Machine-learning estimates, not calculations

## I4/mmm Rb2CaH4(001) on Immm Rb2PtS2(011)
ML-estimated r2SCAN+rVV10 results
work of separation: 0.26 J/m^2

## tetragonal Nb5Ge3(110)/cubic CoSi(110)
ML-estimated r2SCAN+rVV10 results
work of separation: 4.01 J/m^2

## face-centered cubic Ag(110)/tetragonal TlInTe2(110)
ML-estimated r2SCAN+rVV10 results
remark: this method failed a lab check: work of separation
work of separation: 1.17 J/m^2

## hexagonal Nb3Te4(10-10)/B1 KF(100)
ML-estimated r2SCAN+rVV10 results
remark: this method failed a lab check: work of separation
work of separation: 0.71 J/m^2

## orthorhombic Mo2C(010)/CsCl-type TbMg(110)
ML-estimated r2SCAN+rVV10 results
work of separation: 3.27 J/m^2

## tetragonal Ni3P(101)/tetragonal Ta3B2(110)
ML-estimated r2SCAN+rVV10 results
work of separation: 4.78 J/m^2

## hexagonal Zn(0001)/α-Al(111)
ML-estimated r2SCAN+rVV10 results
work of separation: 1.42 J/m^2

## P63/mcm Hf5Si3(10-11) on Fm-3m Pt(110)
ML-estimated r2SCAN+rVV10 results
work of separation: 5.78 J/m^2

## F-43m BAs(110) on Fd-3m ZnRh2O4(110)
ML-estimated r2SCAN+rVV10 results
work of separation: 2.51 J/m^2

## P213 RhSi(111) on P-3m1 SnSe2(0001)
ML-estimated r2SCAN+rVV10 results
remark: this method failed a lab check: work of separation
work of separation: 1.6 J/m^2

## tetragonal CdGeAs2(110)/cubic FeSi(100)
ML-estimated r2SCAN+rVV10 results
work of separation: 1.94 J/m^2

## trigonal TiTe2(0001)/cubic HfN(100)
ML-estimated r2SCAN+rVV10 results
work of separation: 1.5 J/m^2

## P-62m Pd2Ge(11-21) on P3121 GeO2(10-10)
ML-estimated r2SCAN+rVV10 results
remark: this method failed a lab check: work of separation
work of separation: 2.14 J/m^2

## orthorhombic WTe2(001)/cubic LaSe(100)
ML-estimated r2SCAN+rVV10 results
work of separation: 0.98 J/m^2

## hexagonal Cd(10-11)/orthorhombic Cd2GeAs4(001)
ML-estimated r2SCAN+rVV10 results
remark: this method failed a lab check: work of separation
work of separation: 0.79 J/m^2

## P21/m MoTe2(001) on P21/c LaVO4(010)
ML-estimated r2SCAN+rVV10 results
remark: this method failed a lab check: work of separation
work of separation: 0.27 J/m^2

## Pm-3m CoAl(110) on I4/mcm Mo5Ge3(110)
ML-estimated r2SCAN+rVV10 results
work of separation: 3.67 J/m^2

## hexagonal Pt2Si3(0001)/tetragonal Ti5Si4(100)
ML-estimated r2SCAN+rVV10 results
work of separation: 3.35 J/m^2

## orthorhombic SnS(100)/chalcopyrite CuAlTe2(110)
ML-estimated r2SCAN+rVV10 results
work of separation: 0.27 J/m^2

## body-centered cubic Na(100)/cubic AlAs(110)
ML-estimated r2SCAN+rVV10 results
remark: this method failed a lab check: work of separation
work of separation: 0.7 J/m^2

## Mg(0001) on ZrO2(101) (tetragonal zirconia structure)
ML-estimated r2SCAN+rVV10 results
remark: this method failed a lab check: a work of adhesion's change between two substrates
work of separation: 0.75 J/m^2

## 1:2 ordered perovskite Ba3MgNb2O9(10-12)/cubic GeTe(100)
ML-estimated r2SCAN+rVV10 results
work of separation: 0.74 J/m^2

## body-centered cubic Na(100)/cubic GaSb(100)
ML-estimated r2SCAN+rVV10 results
remark: this method failed a lab check: work of separation
work of separation: 1.16 J/m^2

## P63/mmc Re(0001) on P6/mmm Li3N(11-20)
ML-estimated r2SCAN+rVV10 results
remark: this method failed a lab check: work of separation
work of separation: 2.79 J/m^2

## FeB-type TiB(210)/hexagonal MoS2(0001)
ML-estimated r2SCAN+rVV10 results
remark: this method failed a lab check: work of separation
work of separation: 1.04 J/m^2

## cubic Ir(111)/orthorhombic YSi(111)
ML-estimated r2SCAN+rVV10 results
work of separation: 4.09 J/m^2

## hexagonal Zn(0001)/orthorhombic Ag2GeO3(001)
ML-estimated r2SCAN+rVV10 results
remark: this method failed a lab check: work of separation
work of separation: 1.78 J/m^2

## cubic CoSi(100)/cubic Fe4N(100)
ML-estimated r2SCAN+rVV10 results
work of separation: 4.25 J/m^2

## hexagonal Ta2AlC(0001)/orthorhombic LaAsTe(101)
ML-estimated r2SCAN+rVV10 results
remark: this method failed a lab check: work of separation
work of separation: 2.05 J/m^2

## I4/mcm Ba3SiO5(112) on Fm-3m BaF2(110)
ML-estimated r2SCAN+rVV10 results
work of separation: 0.77 J/m^2

## CsCl-type HoRh(110)/cubic SrHg(111)
ML-estimated r2SCAN+rVV10 results
work of separation: 1.79 J/m^2

## rhombohedral NiS(11-20)/trigonal Ta2C(0001)
ML-estimated r2SCAN+rVV10 results
work of separation: 3.88 J/m^2